Rough figures, taken from calculations and perturbed at random

Calculations on vacancy-assisted Te on Si sites (with V_Si) carrying total charge -2 in SiC (4H) with approximate r2SCAN yield a hopping barrier for long-range diffusion (within the (0 0 1) plane) of 4.57 eV.